ML estimates for real and hypothetical materials (not simulated directly)

[ML-HSE06 + SOC] GaAs0.125Sb0.875/GaAs0.3125Sb0.6875, strained to InAs (001) (remark: this method failed a lab check): valence-band offset (GaAs0.125Sb0.875 minus GaAs0.3125Sb0.6875) = 0.0 eV
[ML-HSE06 + SOC] gallium arsenide/Hg0.25Zn0.625Mg0.125S0.5Se0.5, strained to In0.25Al0.75P (001) (remark: this method failed a lab check): valence-band offset (GaAs minus Hg0.25Zn0.625Mg0.125S0.5Se0.5) = 1.0 eV